Estimated by a model fitted to DFT

crystal  case  method  result
θ-Al2O3  interstitial Hf, q = 0  ML-estimated r2SCAN  activation energy for migration 1.26 eV
polar orthorhombic HfO2  substitutional Sn on the Hf sublattice paired with interstitial Li  ML-predicted HSE06  fixed-charge binding energy for Sn_Hf(-2) + Li_i(+1) → Sn_Hf–Li_i(-1) 0.73 eV